Machine-learning estimates, not calculations

Calculations on Ru5Si3(010) [Pbam] with a Cr5B3(001) [I4/mcm] overlayer with ML-estimated r2SCAN+rVV10 yield a work of separation per unit area of 5.6 J/m².
With ML-estimated r2SCAN+rVV10, we obtain for TiAlN2(001) [P4/mmm] [rock salt (100)] with an Y3Ge4(001) [Cmcm] overlayer a work of separation per unit area of 1.5 J/m².
Calculations on P6/mmm ThIr5(0001) on P213 CoSi(111) with ML-estimated r2SCAN+rVV10 yield a work of separation per unit area of 4.7 J/m².
With ML-estimated r2SCAN+rVV10, we obtain for K2PtCl4(001) [P4/mmm] with a TiAl(001) [P4/mmm] overlayer (remark: this method failed a lab check: work of separation) a work of separation per unit area of 0.2 J/m².
With ML-estimated r2SCAN+rVV10, we obtain for PdCoO2(01-15) [R-3m] with a Ta2GaC(0001) [P63/mmc] overlayer a work of separation per unit area of 4.5 J/m².
With ML-estimated r2SCAN+rVV10, we obtain for BaCl2(100) [Pnma] with a LaTe(100) [Fm-3m] overlayer (remark: this method failed a lab check: work of separation) a work of separation per unit area of 0.8 J/m².
With ML-estimated r2SCAN+rVV10, we obtain for Ta2C(0001) [P-3m1] with a W(111) [Im-3m] overlayer a work of separation per unit area of 5.1 J/m².
Calculations on SnF3(111) [Fm-3m] with a Na2PtO2(011) [Immm] overlayer with ML-estimated r2SCAN+rVV10 yield a work of separation per unit area of 1.2 J/m².
Calculations on RbSmO2(10-14) [R-3m] with a RuAl(100) [Pm-3m] overlayer with ML-estimated r2SCAN+rVV10 (remark: this method failed a lab check: work of separation) yield a work of separation per unit area of 1.6 J/m².
With ML-estimated r2SCAN+rVV10, we obtain for Li(100) [Im-3m] with a FeAl3Si2(001) [Pbcn] overlayer a work of separation per unit area of 2.1 J/m².
Calculations on P63/mmc Ru2B3(10-12) on P42/mnm SnO2(100) with ML-estimated r2SCAN+rVV10 (remark: this method failed a lab check: work of separation) yield a work of separation per unit area of 2.3 J/m².
With ML-estimated r2SCAN+rVV10, we obtain for Ni3Si(110) [Pm-3m] with a CoSi(110) [P213] overlayer a work of separation per unit area of 4.3 J/m².
With ML-estimated r2SCAN+rVV10, we obtain for HfSe2(0001) [P-3m1] with an YMg(110) [Pm-3m] overlayer (remark: this method failed a lab check: work of separation) a work of separation per unit area of 1.4 J/m².
With ML-estimated r2SCAN+rVV10, we obtain for Ia-3 In2O3(110) on R-3m B6P(10-11) a work of separation per unit area of 2.8 J/m².
Calculations on Mo5Si3(101) [I4/mcm] with a Hf(0001) [P63/mmc] overlayer with ML-estimated r2SCAN+rVV10 yield a work of separation per unit area of 4.5 J/m².
With ML-estimated r2SCAN+rVV10, we obtain for B13C2(01-12) [R-3m] with a CoGe2(201) [Cmce] overlayer a work of separation per unit area of 3.2 J/m².
With ML-estimated r2SCAN+rVV10, we obtain for SrCl2(111) [Fm-3m] with a Re(0001) [P63/mmc] overlayer (remark: this method failed a lab check: work of separation) a work of separation per unit area of 0.6 J/m².
With ML-estimated r2SCAN+rVV10, we obtain for Ba2ZnBi2(010) [Ibam] with a SiO2(01-11) [P3221] overlayer a work of separation per unit area of 1 J/m².
Calculations on Co2Si(100) [Pnma] with a MoTe2(001) [P21/m] overlayer with ML-estimated r2SCAN+rVV10 yield a work of separation per unit area of 1.8 J/m².
With ML-estimated r2SCAN+rVV10, we obtain for CaMg2As2(0001) [P-3m1] with a MoSe2(0001) [P63/mmc] overlayer a work of separation per unit area of 0.4 J/m².
With ML-estimated r2SCAN+rVV10, we obtain for Ba2NF(10-14) [R-3m] with an Au2O3(110) [Fdd2] overlayer a work of separation per unit area of 3.7 J/m².
Calculations on ZrTe5(010) [Cmcm] with a Hf5Si3(0001) [P63/mcm] overlayer with ML-estimated r2SCAN+rVV10 yield a work of separation per unit area of 2 J/m².
Calculations on Pnnm CaCl2(010) on I41/amd Mg2NF(001) with ML-estimated r2SCAN+rVV10 yield a work of separation per unit area of 0.5 J/m².
Calculations on Im-3m V(110) on P63/mmc Ru(10-11) with ML-estimated r2SCAN+rVV10 yield a work of separation per unit area of 6.1 J/m².
Calculations on MgAg(110) [Pm-3m] with a Ni3C(01-12) [R-3c] overlayer with ML-estimated r2SCAN+rVV10 yield a work of separation per unit area of 3.2 J/m².
Calculations on LiBr(100) [Fm-3m] with a NdSe2(100) [P21/c] overlayer with ML-estimated r2SCAN+rVV10 yield a work of separation per unit area of 0.4 J/m².
Calculations on KF(100) [Fm-3m] with a Co2Si(001) [Pnma] overlayer with ML-estimated r2SCAN+rVV10 (remark: this method failed a lab check: work of separation) yield a work of separation per unit area of 0.5 J/m².
With ML-estimated r2SCAN+rVV10, we obtain for InTaO4(010) [P2/c] with a Ti3Ge(110) [I-4] overlayer (remark: this method failed a lab check: work of separation) a work of separation per unit area of 2.9 J/m².
Calculations on the AgMg(110)–ZrSiO4(101) (zircon structure) interface with ML-estimated r2SCAN+rVV10 (remark: this method failed a lab check: a work of adhesion's change between two substrates) yield an interface separation energy of 1.4 J/m².
With ML-estimated r2SCAN+rVV10, we obtain for Pd2B(010) [Pnnm] with a CrB(010) [Cmcm] overlayer a work of separation per unit area of 4 J/m².
With ML-estimated r2SCAN+rVV10, we obtain for LiZn(110) [Fd-3m] with a Li(111) [Im-3m] overlayer a work of separation per unit area of 1.3 J/m².
With ML-estimated r2SCAN+rVV10, we obtain for the Mg(0001)–VSi-ended V3Si(001) (A15 structure) interface (remark: this method has passed no lab check, and failed one on pairs that react) an interface separation energy of 2.2 J/m².